Machine-learning estimates, not calculations

At the estimated HSE06 level, a vacancy left by a missing S atom paired with Cd substituting for W at nearest-neighbour distance in tungstenite (WS2) (P63/mmc) shows a binding energy (positive if they attract) (Fermi level at mid-gap) of 1.08 eV.